SrO-terminated SrTiO3(001)/Ir(111) interface
functional: ML-r2SCAN+rVV10 with HSE06 band edges
n-type Schottky barrier height: 1.84 eV

Zr(0001) on YAlO3(010) (orthorhombic perovskite structure)
functional: ML-r2SCAN+rVV10 with HSE06 band edges
n-type Schottky barrier height: 3.15 eV

NaTaO3(010)/Na(110) interface
functional: ML-r2SCAN+rVV10 with HSE06 band edges
n-type Schottky barrier height: -0.08 eV

β-silicon nitride-type Si3N4(10−10)/Pb(001) interface
functional: ML-r2SCAN+rVV10 with HSE06 band edges
n-type Schottky barrier height: 3.60 eV